Surrogate-model predictions

The Be_Hf substitutional defect adjacent to Si on the Hf sublattice in polar orthorhombic HfO2 was studied in ML-estimated HSE06 (remark: shallow levels aren't counted), where its transition level above valence band (0/-2) equals 1.65 eV.

The Ti_Al-Cu_i pair in α-Al2O3 was studied in ML-predicted HSE06 (remark: shallow levels aren't counted), where its 0/-2 ionization level above the VBM equals 7.6 eV.